Machine-learning estimates, not calculations

Formula; Symmetry; Case; Method; Remark; Result
monoclinic HfO₂; -; Ti_Hf-Mo_Hf pair; ML-hybrid DFT (HSE06); -; Eb ((Mo_Hf-Ti_Hf)× from Mo_Hf× + Ti_Hf×, positive if bound) 0.04 eV
alpha-quartz SiO₂; P3₂21, trigonal; Oᵢ-I_O pair; ML-hybrid DFT (HSE06); -; Eb ((I_O-Oᵢ)× from I_O• + Oᵢ′, positive if bound) 2.92 eV
Si; -; Coᵢ-Bi_Si pair; ML-estimated hybrid DFT (HSE06); shallow levels aren't counted; E(0/+) - E_VBM 0.83 eV
SiC; F4̄3m, cubic; Crᵢ diffusion, 3C, q=+3; surrogate DFT (r2SCAN); -; migration barrier 3.16 eV